Machine-learning estimates for known or invented materials (not first-principles results):

## amorphous silicon scandium oxide (Sc/(Si+Sc) = 0.07)
an ML model of a learned potential results
density: 2.24 g/cm³

## rhombohedral Bi₂Te₂Se(0001)/cubic ZnAl₂O₄(111) stack
ML-r2SCAN+rVV10 results
remark: this method failed a lab check
work of separation: 1.00 J/m²